Surrogate-model predictions

Formula	Theory	Remark	Work of separation [J/m²]
P-6m2 WN (10-10) on P213 CoSi (100)	ML-predicted r2SCAN+rVV10	-	1.51
P-6m2 ZrTe (10-11) on Pm-3m TiRe (100)	ML-predicted r2SCAN+rVV10	-	3.63
P-62m Pd2Ge (11-21) on I-42d ZnSnSb2 (110)	ML-predicted r2SCAN+rVV10	this method failed a lab check: work of separation	1.42
Pm-3m NiAl (110) on P21/m HfS3 (001)	ML-predicted r2SCAN+rVV10	this method failed a lab check: work of separation	0.84
Pm-3m NbO (100) on I-4 ZnAl2Te4 (100)	ML-predicted r2SCAN+rVV10	this method failed a lab check: work of separation	1.58
P63/mmc Zn (0001) on Fm-3m TiC (100)	ML-predicted r2SCAN+rVV10	-	1.87
Pnnm CrB4 (100) on I-42d MgGeAs2 (100)	ML-predicted r2SCAN+rVV10	this method failed a lab check: work of separation	3.16
I4/mmm NbGa3 (101) on P6/mmm La10Si8O3 (10-10)	ML-predicted r2SCAN+rVV10	-	2.44
LaScO3 (001)/Ce (001) interface	ML-predicted r2SCAN+rVV10	this method failed a lab check: a work of adhesion's change between two substrates	1.71
Pm-3m ScF3 (110) on Fddd Ag2SO4 (011)	ML-predicted r2SCAN+rVV10	-	0.99
Fd-3m LaRu2 (110) on Fm-3m Na2Se (110)	ML-predicted r2SCAN+rVV10	this method failed a lab check: work of separation	1.14
Fm-3m LiI (110) on P63/m Ba4Ta2O9 (0001)	ML-predicted r2SCAN+rVV10	-	0.28
Pm-3m RuAl (111) on P63/mmc La (0001)	ML-predicted r2SCAN+rVV10	-	4.21
Fd-3m LiZn(111) on Im-3m V(100)	ML-predicted r2SCAN+rVV10	-	2.32
P-3m1 BaMg2Sb2(10-11) on P31c Si3N4(10-10)	ML-predicted r2SCAN+rVV10	-	1.69
Fm-3m LaSe (100) on P6/mmm LaGa2 (10-12)	ML-predicted r2SCAN+rVV10	-	1.43
Cmcm LaRh (111) on Pm-3m SrMg (100)	ML-predicted r2SCAN+rVV10	-	1.61
rutile-type SiO2 (100)/Pd (001) interface	ML-predicted r2SCAN+rVV10	this method failed a lab check: a work of adhesion's change between two substrates	0.52
Fm-3m RbCl(100) on Fm-3m ThO2(111)	ML-predicted r2SCAN+rVV10	-	0.36
I4/mmm In (001) on P4/nmm LaSF (001)	ML-predicted r2SCAN+rVV10	this method failed a lab check: work of separation	0.48
Im-3m V(100) on Fm-3m SrF2(110)	ML-predicted r2SCAN+rVV10	this method failed a lab check: work of separation	0.81
I-4 Zr3Te(110) on P-43m Cu3VSe4(110)	ML-predicted r2SCAN+rVV10	this method failed a lab check: work of separation	2.78
P-6m2 MoC (11-20) on Pm-3m TmAu (111)	ML-predicted r2SCAN+rVV10	-	3.15
Pm-3n V3Sb (111) on Im-3m Fe (111)	ML-predicted r2SCAN+rVV10	-	5.41
P63/mcm Zr5Al3C (10-10) on Pm-3m LaPd3 (100)	ML-predicted r2SCAN+rVV10	-	3.96
Pm-3m PdCu3(100) on Fm-3m CaS(100)	ML-predicted r2SCAN+rVV10	this method failed a lab check: work of separation	1.13
Fm-3m GdSb (100) on P-6m2 MoP (10-11)	ML-predicted r2SCAN+rVV10	-	2.67
P-3m1 Ti2O (0001) on Cmcm Hf3AlN (001)	ML-predicted r2SCAN+rVV10	-	3.76
Pm-3m ThRh3 (100) on I4/m Nb4N5 (100)	ML-predicted r2SCAN+rVV10	-	3.31
Fm-3m LuS (100) on Pnma NaMgF3 (101)	ML-predicted r2SCAN+rVV10	this method failed a lab check: work of separation	1.22
P213 PtAl(100) on Pnma BaCl2(100)	ML-predicted r2SCAN+rVV10	this method failed a lab check: work of separation	0.63
Imm2 Cu2SnTe3 (010) on Pm-3m BaZrO3 (100)	ML-predicted r2SCAN+rVV10	this method failed a lab check: work of separation	0.47